All values below are estimates from a machine-learned model of what the named method would give, not calculations or measurements. Some random noise has been added.

Entry for the H-on-Se substitution and an adsorbed Pd atom in adjacent positions in the monolayer MoSe2 lattice: ML-estimated HSE06 pair binding energy (neutral charge states, negative if unbound) = 2.38 eV.
The neutral-pair binding energy for the first-neighbour pair formed by substitutional N on the Ge site and substitutional La on the Ge site in SiGe, according to ML-estimated HSE06, is about 2.7 eV.
Question: For the Cl interstitial in the first coordination shell of the Co-on-Si substitution in silicon, what is the pair binding strength (energy by which the neutral pair lies below its separate neutral constituents) in ML-estimated HSE06? Answer: 0.8 eV.
This section concerns interstitial Cl at an interface site in the TaGe2/Si(110) stack (remark: an idealized interface), whose segregation energy per atom (most stable interface position minus a position inside the semiconductor) in ML-estimated r2SCAN is -3.3 eV.
The ML-estimated r2SCAN+rVV10 number for the relaxed film-substrate work of separation of a film of NiAl(110) on β-YF3-type YF3(010) with 0.56 ML of Zr at the interface (remark: this method failed a lab check: a work of adhesion's change between two substrates) is about 1.0 J/m2.
Our ML-estimated HSE06 estimate of the defect-defect binding energy for the first-neighbour pair formed by Pd at an interstitial site and an interstitial Ag atom in CeO2 (remark: all defects neutral) is 0.7 eV.
Here the defect-defect binding energy for the first-neighbour pair formed by a single Sb atom replacing O and an interstitial Sc atom in SnO2 (remark: all defects neutral) is given by ML-estimated HSE06 as about 0.0 eV.
As for Ag(111) on Pd2Si(10-11) (Fe2P structure) with S at 3.5 atoms per nm² trapped beneath the film (remark: this method has passed no lab check, and failed one on pairs that react), the relaxed work of separation (impurity left on the energetically preferred surface) with ML-estimated r2SCAN+rVV10 comes out at about 1.41 J/m2.
The predicted defect binding energy (pair and separate parts all uncharged, positive means bound) for one Br atom in place of a host Sb atom with a single Li interstitial as its nearest neighbour in GaSb (F-43m), using ML-estimated HSE06, is about 0.31 eV.
Density functional theory with ML-estimated HSE06 puts the neutral complex binding energy for the nearest-neighbour pair of the Bi_Ga substitutional defect and the Ni-on-In substitution in InGaAs2 (P-4m2) at 0.91 eV.
With the ML-estimated r2SCAN functional, the interfacial work of separation (both surfaces relaxed, impurity retained by the one that binds it more strongly) for fluorite-type CaF2(110) covered first with F at a coverage of 0.50 ML and then with RuAl(110) (remark: not checked against measurements) works out to 0.65 J/m2.
For reference, the ML-estimated HSE06 pairwise binding energy for C at an interstitial site and interstitial W in adjacent positions in the cuprite Cu2O lattice (remark: all defects neutral) is 3.6 eV.
